Machine-learning estimates, not calculations

When the 1NN complex of substitutional Mo on the W site with Sr on the W sublattice in 2H-WSe2 (P63/mmc) is calculated with ML-estimated HSE06, the neutral-state association energy is 0.1 eV.
We ran ML-estimated HSE06 on indium on the germanium site beside substitutional boron on the germanium sublattice in alpha-quartz GeO2 (P3121) (remark: shallow levels aren't counted) and found that its thermodynamic charge transition level (+1/0) from the valence band is 0.66 eV.
When Sb substituting for Si paired with a single Cr interstitial at nearest-neighbour distance in c-Si is calculated with ML-predicted HSE06 (remark: shallow levels aren't counted), the transition level above valence band (+2/+1) is 0.7 eV.
When nickel on the cadmium site next to a cadmium interstitial in sphalerite-type CdTe is calculated with ML-predicted HSE06, the complex binding energy with E_F at the valence band's top is 0.15 eV.
When a nearest-neighbor pair of an O vacancy and Fe in place of one Si atom in alpha-quartz SiO2 (P3221) is calculated with ML-predicted HSE06 (remark: shallow levels aren't counted), the ε(+2/+1) − E_V is 0.07 eV.
We ran ML-HSE06 on the nearest-neighbour configuration of Na at a site normally held by Hf and substitutional B on the Hf site in monoclinic HfO2 (P21/c) (remark: shallow levels aren't counted) and found that its transition level above valence band (-1/-2) is 1.28 eV.
When interstitially diffusing He in the +2 charge state in InP (F-43m) (zinc-blende) is calculated with ML-r2SCAN, the migration barrier is 1 eV.
We ran ML-predicted HSE06 on an In_Ga substitution paired with a Fe_i interstitial in cubic GaP and found that its binding energy with the Fermi level at the conduction band's bottom is 0.06 eV.